crystal  symmetry  functional  result
La4Al2Ni7Ir11Pd  P-3m1, #164  ML-r²SCAN  imaginary part of the dielectric constant due to interband transitions at 2 eV 26
Ta3Ti3VSi3Pb  Pnnm, #58  ML-r²SCAN  average volume per atom 16 A^3/atom
BaMgGa  P-62m, #189  ML-r²SCAN  ħω_p,min 2.2 eV
FrRb2SrBr5  I4/mcm  ML-r2SCAN+rVV10  cohesive energy per atom 3.4 eV per atom